Estimates for ideal, clean interfaces

Within surrogate r2SCAN+rVV10, Immm Nb3B4(001) on Fm-3m Pt(111) is found to have a work of separation of 5.4 J/m². Im$\bar{3}$m Ta (100) with a Fm$\bar{3}$m Ag (100) overlayer was studied in surrogate r2SCAN+rVV10, where its work of separation equals 2.9 J/m². Within surrogate r2SCAN+rVV10, Fm-3m Cu(111) on P-3m1 Ag2BaS2(0001) (remark: this method failed a lab check: work of separation) is found to have a work of separation of 1.4 J/m². W (110) bonded to AlF$_3$ (10$\bar{1}$0) was studied in surrogate r2SCAN+rVV10 (remark: this method failed a lab check: a work of adhesion's change between two substrates), where its work of separation equals 0.9 J/m². Pd (111) bonded to ZrSi (210) was studied in surrogate r2SCAN+rVV10 (remark: this method has passed no lab check, and failed one on pairs that react), where its work of separation equals 4 J/m². Cr(110) on Si-ended RuSi(111) (caesium chloride structure) was studied in surrogate r2SCAN+rVV10 (remark: this method has passed no lab check, and failed one on pairs that react), where its work of separation equals 3.8 J/m². Within surrogate r2SCAN+rVV10, R$\bar{3}$m BaSiF$_6$ (10$\bar{1}$0) with a P4/nmm ZrS (001) overlayer (remark: this method failed a lab check: work of separation) is found to have a work of separation of 0.4 J/m². Within surrogate r2SCAN+rVV10, Fm$\bar{3}$m Na$_2$Se (110) with a P6/mmm HfB$_2$ (0001) overlayer (remark: this method failed a lab check: work of separation) is found to have a work of separation of 1.5 J/m².